Estimates for ideal, clean interfaces

According to estimated r2SCAN+rVV10, tetragonal Nb5Se4(110) on top of tetragonal NbRu(101) has a work of separation of 2.33 J/m².

According to estimated r2SCAN+rVV10, cubic ErNiSb(110) on top of columbite-type CaNb2O6(010) has a work of separation of 1.15 J/m².